| Compound | Symmetry | System | Theory | Surface formation energy [J/m2] |
|---|---|---|---|---|
| TiU2O8 | P2/c | (010) surface | ML-r2SCAN | 0.54 |
| Ti2Pd13(11-2) slab | C2/m, no. 12 | - | ML-r2SCAN | 1.61 |
| LiAg7(P2O7)4 | C2 | (100) surface | ML-r2SCAN | 0.59 |
| Be3Zn3Se4S2(111) slab | Cm, no. 8 | - | ML-r2SCAN | 0.53 |